Machine-learning estimates for real and hypothetical materials

Calculations on monoclinic NbO₄Sn [Cm] with ML-r2SCAN+rVV10 yield an estimated E_gap of 1.30 eV.
Calculations on orthorhombic C₃Ni₄Sb₃Ta₂ [Fmm2] with ML-r²SCAN yield an estimated E_gap of 0.00 eV.
With ML-r²SCAN, we obtain for Ba4Pt3O9 [P21] an estimated E_gap of 2.03 eV.
With ML-r²SCAN, we obtain for monoclinic Al₂Be₄InLa₂Pd₉ [P2₁/m] an estimated E_gap of 0.00 eV.
Calculations on rhombohedral CoNi₁₀SiZn₄ [R3̄m] with ML-r²SCAN yield an estimated E_gap of 0.00 eV.
With ML-r²SCAN, we obtain for rhombohedral AgLa₂Si₂ [R3̄m] an estimated E_gap of 0.00 eV.
With ML-r²SCAN, we obtain for orthorhombic InNbP [Fddd] an estimated E_gap of 0.00 eV.
With ML-r²SCAN, we obtain for tetragonal Hf₂N₃Sc [P4/mmm] an estimated E_gap of 0.00 eV.
With ML-r²SCAN, we obtain for monoclinic BaNi₂Sb₂ [C2/m] an estimated E_gap of 0.00 eV.
With ML-r²SCAN, we obtain for monoclinic AgAl₆Ga₉La₅Os₂ [C2/m] an estimated E_gap of 0.00 eV.
Calculations on orthorhombic SSe₄Tl₄W [P2₁2₁2₁] with ML-r²SCAN yield an estimated E_gap of 1.79 eV.
With ML-r²SCAN, we obtain for monoclinic Ag₂Na₂PuS₄ [C2/m] an estimated E_gap of 0.35 eV.
With ML-r2SCAN+rVV10, we obtain for orthorhombic BaRh₂Sb₂ [Pnma] an estimated E_gap of 0.00 eV.
With ML-r²SCAN, we obtain for Hf2TiZn3Sb6O18 [P1] an estimated E_gap of 2.92 eV.
Calculations on orthorhombic Be₄CrSi₂Sr [Imm2] with ML-r²SCAN yield an estimated E_gap of 0.00 eV.
Calculations on trigonal Au₆CoLa₂Zn₂ [P3̄m1] with ML-GGA-PBEsol yield an estimated E_gap of 0.00 eV.